Predictions of a model fitted to DFT for known or invented materials:

AlScAs2O8 (space group C2, monoclinic) by ML-r2SCAN → highest longitudinal-optic (LO) polar mode frequency 1045 1/cm
CrSI (space group Pmmn, orthorhombic) by ML-r2SCAN+rVV10 and HSE06 → highest longitudinal-optic (LO) polar mode frequency 371 1/cm